# Surrogate-model predictions for possibly hypothetical materials

| Crystal | Symmetry | Case | Theory | Remark | (+/0) thermodynamic transition level above the valence band edge [eV] |
|---|---|---|---|---|---|
| YHf₃ScCS₄O₃ | P6₃mc, hexagonal | Al_C defect | ML-r²SCAN with HSE06 band edges | further charges may be stable | 1.47 |
| MgCN₂ | R-3m, rhombohedral | Mgᵢ defect | ML-HSE06 | further charges may be stable | 3.12 |
| AgCuAl2S4 | I-42m | Sr on Ag's site | ML-HSE06 | further charges may be stable | 2.48 |
| Ga₅As₃S₃ | Cm, monoclinic | Gaᵢ defect | ML-HSE06 | further charges may be stable | 1.90 |
| BaZn3O4 | Cm | interstitial Zn | ML-HSE06 | further charges may be stable | 2.81 |
| BaS₃ | P-42₁m, tetragonal | F_S defect | ML-r²SCAN+rVV10 with HSE06 band edges | further charges may be stable | 0.39 |
| CaZn₂Sb₂ | P-3m1, trigonal | La_Ca defect | ML-r²SCAN+rVV10 with HSE06 band edges | further charges may be stable | 0.44 |
| Ge | P6₃/mmc, hexagonal | Liᵢ defect | ML-HSE06 | further charges may be stable | 0.50 |
| MnAlSi | Fdd2 | interstitial Si | ML-DD-RSH-CAM | further charges may be stable | 0.94 |
| BaMg₂As₂ | P-3m1, trigonal | O_As defect | ML-r²SCAN+rVV10 with HSE06 band edges | further charges may be stable | 1.46 |
| ZnGeSbP | Cc, monoclinic | Ge_Zn defect | ML-r²SCAN with HSE06 band edges | further charges may be stable | 0.75 |
| Ba₂MnSe₃ | Cmcm, orthorhombic | Mn_Ba defect | ML-DD-RSH-CAM | further charges may be stable | 0.38 |
| BiNa₃S₄ | Cc, monoclinic | Naᵢ defect | ML-r²SCAN+rVV10 with HSE06 band edges | further charges may be stable | 1.87 |
| Be2SnSiAs4 | I-4 | Nb on Sn's site | ML-HSE06 | further charges may be stable | 0.14 |
| Na₃LiO₂ | Ibam, orthorhombic | Naᵢ defect | ML-HSE06 | further charges may be stable | 4.07 |
| Be₂C | Fm-3m, cubic | Al_Be defect | ML-r²SCAN with HSE06 band edges | further charges may be stable | 1.87 |